Approximate values from a learned model for materials that may not exist (not simulated directly)

- Pb3Mn3(SeO6)(NbO4)2 (space group P321, No. 150): ML-r2SCAN+U and HSE06 birefringence 0.04
- Gd2MoO5 (space group Pnma, No. 62): ML-r2SCAN+U and HSE06 birefringence 0.05